Values estimated by a neural network for known or invented materials (not simulated directly)

Y2TeF4 in R-3m, at 300 K by ML-DFT-r2SCAN → frequency at 90% cumulative lattice thermal conductivity 180 cm⁻¹